Machine-learning estimates, not calculations

crystal	method	remark	work of separation (WoS) [J/m²]
cubic YB6(111)/trigonal GeO2(10-10) stack	surrogate r²SCAN+rVV10	this method failed a lab check: work of separation	2.51